Surrogate-model predictions

Formula, Method, Remark, Ideal work of separation [J/m²]
β-W(111)/YVO4(100) stack, ML-r2SCAN+rVV10, this method failed a lab check: work of separation, 2.1
P4/nmm LaOCl(001) on Cmcm InPO4(001), ML-r2SCAN+rVV10, -, 0.5
Ag(110)/MnF2(100) stack, ML-r2SCAN+rVV10, this method failed a lab check: work of separation, 0.5
Imm2 Cu2SnTe3(010) on I4/mcm Mo2B(101), ML-r2SCAN+rVV10, -, 2.3
TiGa3(101)/Ca4As2O(001) stack, ML-r2SCAN+rVV10, this method failed a lab check: work of separation, 1.2
Cmmm BiTi8O7(010) on C2/m HgCdO2(11-1), ML-r2SCAN+rVV10, this method failed a lab check: work of separation, 2.1
Na(110)/B-ended CuAl2-type W2B(001), ML-r2SCAN+rVV10, "this method has passed no lab check, and failed one on pairs that react", 1.6
La4O4Se3(100)/MgCN2(11-20) stack, ML-r2SCAN+rVV10, -, 0.5